Estimated by a model fitted to DFT

{"formula": "film of hexagonal Ta4AlC3(0001) on cubic AlAs(111)B", "xc": "ML-predicted r²SCAN+rVV10", "remark": "this method failed a lab check: work of separation", "work per unit area to separate the interface into two free surfaces [J m-2]": 3.34}
{"formula": "film of cubic Ti3InN(100) on tetragonal Nb5Te4(110)", "xc": "ML-predicted r²SCAN+rVV10", "work per unit area to separate the interface into two free surfaces [J m-2]": 1.6}
{"formula": "film of hexagonal WC(11-20) on hexagonal La(0001)", "xc": "ML-predicted r²SCAN+rVV10", "work per unit area to separate the interface into two free surfaces [J m-2]": 3.34}
{"formula": "film of orthorhombic Ir2Si(010) on tetragonal FePt(100)", "xc": "ML-predicted r²SCAN+rVV10", "work per unit area to separate the interface into two free surfaces [J m-2]": 4.47}
{"formula": "La(111) coating on WSi2(101)", "xc": "ML-predicted r²SCAN+rVV10", "remark": "this method has passed no lab check, and failed one on pairs that react", "reversible work per unit area to separate the interface into two free surfaces [J m-2]": 3.15}
{"formula": "film of cubic YPt3(111) on orthorhombic FeSe2(001)", "xc": "ML-predicted r²SCAN+rVV10", "remark": "this method failed a lab check: work of separation", "work per unit area to separate the interface into two free surfaces [J m-2]": 2.14}
{"formula": "film of tetragonal Nb3B2(100) on tetragonal Ta2Ni(110)", "xc": "ML-predicted r²SCAN+rVV10", "work per unit area to separate the interface into two free surfaces [J m-2]": 4.77}
{"formula": "film of tetragonal BaSrTi2O6(110) [perovskite (100)] on cubic LiH(100)", "xc": "ML-predicted r²SCAN+rVV10", "work per unit area to separate the interface into two free surfaces [J m-2]": 1.6}